amorphous Ge24Si7Se69 by an ML model of a learned potential → ρ 3.68 g cm⁻³
amorphous Si69Ta31 oxynitride with 32% N by an ML model of a learned potential → ρ 4.27 g cm⁻³
Ga₁₁Te₈₉ glass by an ML model of a learned potential → ρ 5.67 g cm⁻³
Si₀.₆Sc₀.₄O₁.₁₃₇N₀.₄₄₂ glass by an ML model of a learned potential → ρ 3.05 g cm⁻³
amorphous Si64Ta29Y7 oxide by an ML model of a learned potential → ρ 3.82 g cm⁻³
Ga₂₆Ge₇₄ glass by an ML model of a learned potential → ρ 4.85 g cm⁻³
Ge₁₈As₂₅Te₃₂Se₂₅ glass by an ML model of a learned potential → ρ 4.77 g cm⁻³
(SiO₂)₀.₈₂(TiO₂)₀.₁₈ glass by an ML model of a learned potential → ρ 2.32 g cm⁻³